# Output of a DFT surrogate for real and hypothetical materials

CoAl (110) bonded to rutile-type SnO₂ (110)
functional: ML-r2SCAN+rVV10
remark: this method failed a lab check
separation work: 2.0 J m-2

Sr (001) bonded to CrB-type NbB (010)
functional: ML-r2SCAN+rVV10
remark: this method failed a lab check
separation work: 1.6 J m-2

Co(0001) on SrHfO3(001) (orthorhombic perovskite structure)
functional: ML-r2SCAN+rVV10
remark: this method failed a lab check
separation work: 1.5 J m-2

Ti (0001) bonded to orthorhombic perovskite-type LaGaO₃ (120)
functional: ML-r2SCAN+rVV10
remark: this method failed a lab check
separation work: 3.3 J m-2

Ca (111) bonded to TaN (101̄1) (ε-TaN type)
functional: ML-r2SCAN+rVV10
remark: this method failed a lab check
separation work: 2.3 J m-2

Re (0001) bonded to CuAl2-type Ni₂B (101)
functional: ML-r2SCAN+rVV10
remark: this method failed a lab check
separation work: 4.9 J m-2

Ga (010) bonded to orthorhombic perovskite-type NaTaO₃ (010)
functional: ML-r2SCAN+rVV10
remark: this method failed a lab check
separation work: 0.6 J m-2

Pt₃Sn (111) bonded to TaN (112̄0) (ε-TaN type)
functional: ML-r2SCAN+rVV10
remark: this method failed a lab check
separation work: 1.9 J m-2

Bi(0001) on ZrSi(210) (FeB structure)
functional: ML-r2SCAN+rVV10
remark: this method failed a lab check
separation work: 0.9 J m-2

Ag (001) bonded to ζ-Fe2N-type W₂C (101)
functional: ML-r2SCAN+rVV10
remark: this method failed a lab check
separation work: 2.5 J m-2

Na (110) bonded to rutile-type MgF₂ (101)
functional: ML-r2SCAN+rVV10
remark: this method failed a lab check
separation work: 0.4 J m-2

Co (0001) bonded to In₂O₃ (0001) (corundum type)
functional: ML-r2SCAN+rVV10
remark: this method failed a lab check
separation work: 1.4 J m-2